La2(SO4)3 [R-3c] by ML-r²SCAN -> ΔE(VB1–VB2) 0.000 eV